Surrogate-model predictions

C (Fd-3m), interstitial Si diffusion, diamond-cubic, charge -2 / surrogate r2SCAN / long-range migration barrier: 3.94 eV
GaN, interstitially diffusing Se [-2], wurtzite / ML-r2SCAN / kinetic barrier to long-range diffusion: 1.54 eV
hexagonal La2O3, As interstitial with charge +5 / estimated r2SCAN / hopping barrier for long-range diffusion: 1.97 eV
ZrO2, B(i)(+1), tetragonal / ML-estimated r2SCAN / hopping barrier for long-range diffusion: 1.13 eV
YF3 (Pnma), +1 state of the interstitial Fe atom, orthorhombic / surrogate r2SCAN / activation energy for migration: 1.07 eV
TaC (Fm-3m), Au_C + V_C complex, rock-salt / ML-r2SCAN / long-range migration barrier: 3.83 eV
SiC, 0 state of the Sn_Si-V_Si pair, 3C / ML-estimated r2SCAN / diffusion barrier: 5.46 eV
SrTiO3 (I4/mcm), Cd interstitial in the +3 charge state, tetragonal / surrogate r2SCAN / long-range migration barrier: 1.61 eV